Machine-learning estimates, not calculations

Task: estimate the ML-r2SCAN+rVV10 result for Pm-3n Mo3Ge(100) on P21/m ZrS3(001) (remark: this method failed a lab check: work of separation).
Answer: work of separation 2.1 J/m²

Task: estimate the ML-r2SCAN+rVV10 result for LiPb(01-12) [R-3m] covered by Gd2BiO2(001) [I4/mmm].
Answer: work of separation 1.3 J/m²

Q: What does ML-r2SCAN+rVV10 give for ZrS(001) [P4/nmm] covered by YB2(10-11) [P6/mmm]?
A: The work of separation is 1.4 J/m².

Task: estimate the ML-r2SCAN+rVV10 result for Cmcm LaRh(010) on Fm-3m Cu(110).
Answer: work of separation 2.3 J/m²

Q: What does ML-r2SCAN+rVV10 give for PdSb2(111) [Pa-3] covered by TaSi2(0001) [P6422]?
A: The work of separation is 3 J/m².

Task: estimate the ML-r2SCAN+rVV10 result for Mo(110) [Im-3m] covered by LaZn(110) [Pm-3m].
Answer: work of separation 3.1 J/m²

Task: estimate the ML-r2SCAN+rVV10 result for AlF3(11-20) [R-3c] covered by HgCdO2(11-1) [C2/m].
Answer: work of separation 0.5 J/m²

Task: estimate the ML-r2SCAN+rVV10 result for P-3m1 Sc2C(01-11) on R-3m PtTe(0001).
Answer: work of separation 1.5 J/m²

Task: estimate the ML-r2SCAN+rVV10 result for Im-3m V(100) on P63/mmc Ru(10-10).
Answer: work of separation 5.5 J/m²

Task: estimate the ML-r2SCAN+rVV10 result for CaSe(100) [Fm-3m] covered by NiGe(001) [Pnma] (remark: this method failed a lab check: work of separation).
Answer: work of separation 0.6 J/m²

Q: What does ML-r2SCAN+rVV10 give for CoAl(110) [Pm-3m] covered by TiRe(100) [Pm-3m]?
A: The work of separation is 4.7 J/m².

Q: What does ML-r2SCAN+rVV10 give for MgAu(110) [Pm-3m] covered by YCo5(11-21) [P6/mmm]?
A: The work of separation is 2.6 J/m².

Q: What does ML-r2SCAN+rVV10 give for RbCaF3(110) [Pm-3m] covered by GeO2(110) [P42/mnm]?
A: The work of separation is 1.7 J/m².

Q: What does ML-r2SCAN+rVV10 give for Ag2BaSnS4(001) [I222] covered by Mo(110) [Im-3m] (remark: this method failed a lab check: work of separation)?
A: The work of separation is 2.5 J/m².

Task: estimate the ML-r2SCAN+rVV10 result for ZnCl2(010) [Pna21] covered by InGaAs2(100) [P-4m2] [zincblende (110)].
Answer: work of separation 0.6 J/m²

Q: What does ML-r2SCAN+rVV10 give for Cu15Si4(100) [I-43d] covered by MgAg(110) [Pm-3m]?
A: The work of separation is 2.4 J/m².